Surrogate-model predictions

Q: What does ML-estimated r2SCAN+rVV10 give for PtGeSe (010) grown on Sr3As4 (110)?
A: The work of separation is 1 J/m².